Mg2InSbN4 [Pmn21], O on N's site by ML-r2SCAN with HSE06 band edges (remark: further charges may be stable) -> (+1/0) donor level above the valence band 2.25 eV
triclinic Ca5O13V3 [P-1] by ML-r2SCAN, quasi-harmonic to first order -> direction-averaged linear expansion coefficient α_L(300 K) computed with the r2SCAN functional 9.6 ppm/K
triclinic Gd2Ge2O7 [P1], (001) surface by ML-r2SCAN -> E_vac − E_VBM 6.59 eV
KNbO3/KTa0.5Nb0.5O3 interface, coherently strained to (001)-oriented LaGaO3 by an ML model of a dielectric-dependent hybrid + SOC (remark: this method failed a lab check) -> valence band offset (KNbO3 relative to KTa0.5Nb0.5O3) 0.10 eV
hexagonal C2Mo3Ti [P-6m2] by ML-r2SCAN -> bulk modulus K 278 GPa
Li(100)/BaAgSb(0001) by ML-r2SCAN+rVV10 (remark: this method failed a lab check) -> W_sep 0.65 J/m²
triclinic AuPd3Ti [P-1] by ML-r2SCAN -> ω_p 3.25 eV
Ga4PbSb2Se [I-42m] by ML-HSE06+D3 -> predicted electronic band gap 0.30 eV
crystalline CoC on an amorphous Al2O3 substrate, with 4.5 O/nm² at the interface by ML-r2SCAN (remark: a learned potential made the glass) -> ideal work of separation with unrelaxed surfaces 2.14 J/m²
tetragonal Ag2GeMgS4 [I-4] by ML-r2SCAN -> average linear thermal expansion coefficient at 300 K 6.2 ppm/K
Pb5ZnIn6S15 [Ama2] by ML-r2SCAN -> effective mass of electrons 0.60 m_0
Si0.90625Sn0.09375/Hg0.25Zn0.5Cd0.25S on Ge(001) by ML-HSE06 + SOC (remark: this method failed a lab check) -> valence band offset (Si0.90625Sn0.09375 relative to Hg0.25Zn0.5Cd0.25S) 1.18 eV
a-Ga17Ge17Te66 by ML-r2SCAN+D3 (remark: a learned potential made the glass) -> predicted bandgap energy with band tails omitted 0.99 eV
cubic La6SbZn23 [Fm-3m], La and Zn on each other's sites, charge: 0 by ML-r2SCAN -> E_f (close antisite pair) 2.89 eV
Pd, dilute Ti solute by ML-r2SCAN -> impurity solution energy relative to its pure element -3.23 eV
CeTaMoO6 [P-31c] by ML-r2SCAN+U -> predicted electronic band gap 0.97 eV
rhombohedral Am4C3N [R-3m], (01-18) surface by an ML model of the study of adsorption in HSE06+D4 (starting from r2SCAN's structures) -> E_ads of NH3 (HSE06+D4) -0.88 eV
Ba2MnF7 [P-1] by ML-r2SCAN+U -> rigidity modulus 21.2 GPa
amorphous P72Co20Lu8 oxide by ML-r2SCAN with HSE06's shift (remark: a learned potential made the glass; this method failed a lab check) -> predicted Tauc gap energy E_T 5.12 eV
AlSb/Al0.375Ga0.625As0.125Sb0.875 interface, coherently strained to (001)-oriented InP by ML-HSE06 + SOC (remark: this method failed a lab check) -> conduction band offset (Al0.375Ga0.625As0.125Sb0.875 relative to AlSb) 0.13 eV
Zr4C3O [Cmmm] by ML-r2SCAN -> bulk modulus K 227 GPa
triclinic Cl2CuH13N3O12 [P-1] by ML-HSE06 -> predicted electronic band gap 4.48 eV
orthorhombic CaRhSn [Pnma], (010) surface by ML-r2SCAN -> work function φ 3.62 eV
PbHfO3/KTaO3 on Sr0.5Ca0.5ZrO3(001) by an ML model of a dielectric-dependent hybrid + SOC (remark: this method failed a lab check) -> conduction band offset (KTaO3 relative to PbHfO3) -0.31 eV
amorphous Zr52Bi48 oxide by ML-r2SCAN with HSE06's shift (remark: a learned potential made the glass; this method failed a lab check) -> predicted Tauc gap energy E_T 3.61 eV
AlAs(001) contacted by ReO3 by ML-r2SCAN -> γ_int -3.32 J/m²
cubic CuO3Sr by ML-r2SCAN -> rigidity modulus 76 GPa
tetragonal Ca2F2O [P42/mcm] by ML-r2SCAN+rVV10 -> formation enthalpy -3.75 eV atom⁻¹
CaCl2(010)/Si(110), lattice match 4 by ML-r2SCAN+rVV10 (remark: this method failed a lab check) -> W_sep 0.61 J/m²
Hf2Ga6Si15Pd12Pt6 [P21] by ML-r2SCAN -> bulk modulus K 163 GPa
monoclinic ordered ZnSiAs0.5P1.5 [C2] by ML-r2SCAN -> directionally averaged lattice thermal conductivity κ_l at 300 K for a monoisotopic composition (Peierls–Boltzmann equation, r2SCAN) 24.3 W m⁻¹ K⁻¹
monoclinic BiRb2S4Sc [P2/m] by ML-HSE06 -> predicted electronic band gap 2.56 eV